Surrogate-model predictions

- wurtzite GaN, nearest-neighbour pair of the N_i defect and an interstitial Li atom: surrogate HSE06 charge-conserving binding energy for Li_i(+1) + N_i(0) → Li_i–N_i(+1) 0.52 eV
- silicon, nearest-neighbour configuration of the N interstitial and one Fe atom in an interstitial position: ML-HSE06 complex binding energy, Fe_i(0) + N_i(0) → Fe_i–N_i(0) 1.46 eV
- α-quartz SiO2, Se on O's site next to Zn on Si's site: surrogate HSE06 fixed-charge binding energy for Se_O(+1) + Zn_Si(0) → Se_O–Zn_Si(+1) 4.71 eV
- α-quartz GeO2 (P3121), N on O's site next to Ti on Ge's site: ML-predicted HSE06 binding energy of the complex formed via N_O(+1) + Ti_Ge(0) → N_O–Ti_Ge(+1) 0.07 eV
- 4H-SiC, nearest-neighbor pair of substitutional N on the C sublattice and a Lu_Si substitution: ML-estimated HSE06 binding energy (positive if they attract) (Lu_Si(-1) + N_C(+1) → Lu_Si–N_C(0)) 1.53 eV
- hafnon, HfSiO4, single F interstitial paired with interstitial Mn at nearest-neighbour distance: ML-predicted HSE06 binding energy (positive if they attract) (F_i(-1) + Mn_i(+3) → F_i–Mn_i(+2)) 1.78 eV
- zinc-blende ZnSe, In substituting for Zn paired with a Fe atom at an interstitial site: surrogate HSE06 reaction energy gain for In_Zn(+1) + Fe_i(+1) → In_Zn–Fe_i(+2) -0.37 eV
- β-Ga2O3, interstitial K next to interstitial Na: surrogate HSE06 complex binding energy for total charge +2 -0.21 eV